A fitted model's guesses for real and hypothetical materials (not calculations):

When a rhombohedral Ba₃Nb₂O₈(01-15)/tetragonal bismuth oxyselenide (112) stack is calculated with ML-r2SCAN+rVV10 with HSE06 band edges, the valence band discontinuity ΔEv (positive if higher in Ba₃Nb₂O₈) is -2.42 eV.
We ran ML-r2SCAN+rVV10 with HSE06 band edges on I4/mmm Nd2O2Te(103) on Cmcm SnSe(010) (remark: 4f levels left out) and found that its valence band discontinuity ΔEv (positive if higher in Nd₂O₂Te) is -0.52 eV.
When a tetragonal zinc cyanamide (100)/orthorhombic LaOS(110) stack is calculated with ML-r2SCAN+rVV10 with HSE06 band edges, the valence band discontinuity ΔEv (positive if higher in ZnCN₂) is -1.97 eV.
When a zinc-blende zinc telluride (110)/cubic germanium(100) stack is calculated with ML-r2SCAN+rVV10 with HSE06 band edges, the valence band discontinuity ΔEv (positive if higher in ZnTe) is -0.86 eV.
When Cmcm AgCuS(010) on Amm2 BaTiO3(100) is calculated with ML-r2SCAN+rVV10 with HSE06 band edges, the valence band discontinuity ΔEv (positive if higher in AgCuS) is 1.02 eV.
We ran ML-r2SCAN+rVV10 with HSE06 band edges on a monoclinic vanadium tetrasulfide (11-1)/cubic aluminum arsenide (110) stack and found that its valence band discontinuity ΔEv (positive if higher in VS₄) is -0.14 eV.
We ran ML-r2SCAN+rVV10 with HSE06 band edges on a tetragonal Zr₃GeO₈(001)/tetragonal tellurium dioxide (100) stack and found that its valence band discontinuity ΔEv (positive if higher in Zr₃GeO₈) is -1.42 eV.
We ran ML-r2SCAN+rVV10 with HSE06 band edges on a rhombohedral KHoS₂(0001)/cubic calcium sulfide (100) stack (remark: 4f levels left out) and found that its valence band discontinuity ΔEv (positive if higher in KHoS₂) is 2.78 eV.
We ran ML-r2SCAN+rVV10 with HSE06 band edges on an orthorhombic InGaN₂(110) [wurtzite (10-10)]/rhombohedral RbLuO₂(0001) stack and found that its valence band discontinuity ΔEv (positive if higher in InGaN₂) is -1.13 eV.
We ran ML-r2SCAN+rVV10 with HSE06 band edges on a tetragonal barium hydride iodide (001)/cuprite cuprous oxide (110) stack, coincidence cell 2 and found that its valence band discontinuity ΔEv (positive if higher in BaHI) is -1.62 eV.
When a cubic magnesium ditelluride (110)/rhombohedral Sb₂TeSe₂(0001) stack is calculated with ML-r2SCAN+rVV10 with HSE06 band edges, the valence band discontinuity ΔEv (positive if higher in MgTe₂) is -0.10 eV.
When a hexagonal tungsten diselenide (0001)/trigonal aluminum phosphate (10-10) stack is calculated with ML-r2SCAN+rVV10 with HSE06 band edges, the valence band discontinuity ΔEv (positive if higher in WSe₂) is 5.52 eV.